Machine-learning estimates, not calculations

ML-predicted r²SCAN+rVV10 run on Pt2Ge3(201) (Pnma) on PrH2(111) (Fm-3m) finished: work per unit area to separate the interface into two free surfaces = 1.95 J m⁻²